Estimated by a model fitted to DFT

formula; theory; remark; work of separation [J/m²]
V(110) on top of BaAg5(11-21); ML-r2SCAN+rVV10; -; 2.48
NbSe2(0001) on top of MoN(10-10); ML-r2SCAN+rVV10; -; 1.28
P63/mmc CuS(0001) on Fm-3m Ir(110); ML-r2SCAN+rVV10; -; 2.88
P4/mmm FePd(001) on P63mc MgTe(10-10); ML-r2SCAN+rVV10; this method failed a lab check: work of separation; 1.23
MoGe2(101) on top of V3Ge(100); ML-r2SCAN+rVV10; -; 3.75
La3TaO7(100) on top of Sr2B2O5(001); ML-r2SCAN+rVV10; -; 0.97
Ni3Se2(01-12) on top of MnPd(001); ML-r2SCAN+rVV10; -; 2.72
NiSb2(010) on top of PdS(110); ML-r2SCAN+rVV10; this method failed a lab check: work of separation; 1.04
Al(111) deposited on ZrC(001); ML-r2SCAN+rVV10; this method has passed no lab check, and failed one on pairs that react; 2.18
Pbam Ti9Se2(010) on Cmcm ZrGe2(010); ML-r2SCAN+rVV10; -; 2.36
LaSb(100) on top of SrGa4O7(001); ML-r2SCAN+rVV10; this method failed a lab check: work of separation; 1.11
Sc5Ge3(10-10) on top of CoAl(100); ML-r2SCAN+rVV10; -; 4.77
Ru5Si3(110) on top of ZnGeAs2(110); ML-r2SCAN+rVV10; this method failed a lab check: work of separation; 2.61
In(101) on top of YSb(100); ML-r2SCAN+rVV10; -; 0.81
Cd(0001) on top of NbTe2(10-1); ML-r2SCAN+rVV10; -; 0.47
ZrTe3(001) on top of HfTe2(0001); ML-r2SCAN+rVV10; -; 0.27
KAlF4(001) on top of InSe(0001) (P63/mmc); ML-r2SCAN+rVV10; -; 0.12
CoAl(110) on top of Zn3P2(100); ML-r2SCAN+rVV10; this method failed a lab check: work of separation; 2.42
Y(0001) deposited on ScPO4(100); ML-r2SCAN+rVV10; this method failed a lab check: a work of adhesion's change between two substrates; 1.44
KNdS2(0001) on top of Xe(111); ML-r2SCAN+rVV10; -; 0.13
ScB2(11-20) on top of TaBO4(110); ML-r2SCAN+rVV10; this method failed a lab check: work of separation; 1.95
Ti(0001) on top of Ta5Si3(101); ML-r2SCAN+rVV10; -; 4.81
Rh(100) on top of GaP(111)A; ML-r2SCAN+rVV10; this method failed a lab check: work of separation; 3.17
CoGe(100) on top of HoTl(100); ML-r2SCAN+rVV10; -; 3.5
LaFeO3(110) on top of CaCN2(01-12); ML-r2SCAN+rVV10; -; 0.84
ZnAl2O4(100) on top of Cu2ZnSnSe4(001); ML-r2SCAN+rVV10; -; 1.32
CuTe(001) on top of Al2Ge2O7(11-1); ML-r2SCAN+rVV10; this method failed a lab check: work of separation; 0.37
Pnma Ca3SiO(100) on P-3m1 SnSe2(0001); ML-r2SCAN+rVV10; -; 1.29
Cmc21 MoP2(010) on Pmn21 Cu3PSe4(110); ML-r2SCAN+rVV10; this method failed a lab check: work of separation; 0.56
CoSn(0001) on top of Hf2S(10-10); ML-r2SCAN+rVV10; -; 3.05
Ti2AlC(0001) on top of NdScO3(100); ML-r2SCAN+rVV10; this method failed a lab check: work of separation; 2.58
Fm-3m Pt(100) on F-43m TbNiSb(100); ML-r2SCAN+rVV10; this method failed a lab check: work of separation; 3.77